Estimated by a model fitted to DFT

surrogate HSE06 run on HfO2 (Pca21), interstitial Cr next to interstitial H finished: binding energy (positive if they attract) (Cr_i(+3) + H_i(+1) → Cr_i–H_i(+4)) = -0.39 eV